Properties predicted by machine learning for real and hypothetical materials (not first-principles results)

Calculations on Li_Be in Be2Ge2AsP3 (No. 5) (in the growth that favours it most) with ML-r²SCAN with HSE06 band edges (remark: further charges may be stable) yield a defect formation energy of the 0 charge state for E_F at the valence band edge of 1.69 eV.

With ML-r²SCAN with HSE06 band edges, we obtain for F_i in calcium strontium fluoride (CaSr3F8) (No. 221) (in the growth that favours it most) (remark: further charges may be stable) a defect formation energy of the 0 charge state for E_F at the valence band edge of 1.69 eV.

Calculations on In_Cd in cadmium zinc telluride (Cd4ZnTe5) (No. 160) (in the growth that favours it most) with ML-r²SCAN+rVV10 with HSE06 band edges (remark: further charges may be stable) yield a defect formation energy of the 0 charge state for E_F at the valence band edge of 0.77 eV.

Calculations on V_O in Ag2Ga2O3S (No. 5) (in the growth that favours it most) with ML-r²SCAN with HSE06 band edges (remark: further charges may be stable) yield a defect formation energy of the 0 charge state for E_F at the valence band edge of 1.49 eV.

With ML-r²SCAN with HSE06 band edges, we obtain for Cl_O in BaZn(BO3)F (No. 174) (in the growth that favours it most) (remark: further charges may be stable) a defect formation energy of the 0 charge state for E_F at the valence band edge of 4.60 eV.

With ML-r²SCAN with HSE06 band edges, we obtain for Li_Zn in Zn3Cd2Cu2SiTe2S6 (No. 5) (in the growth that favours it most) (remark: further charges may be stable) a defect formation energy of the 0 charge state for E_F at the valence band edge of 0.86 eV.

With ML-r²SCAN+rVV10 with HSE06 band edges, we obtain for Al_Si in Sr2SiTe5W2S3 (No. 15) (in the growth that favours it most) (remark: further charges may be stable) a defect formation energy of the 0 charge state for E_F at the valence band edge of 0.87 eV.

Calculations on H_Se in scandium(III) selenide (No. 70) (in the growth that favours it most) with ML-r²SCAN with HSE06 band edges (remark: further charges may be stable) yield a defect formation energy of the 0 charge state for E_F at the valence band edge of 2.11 eV.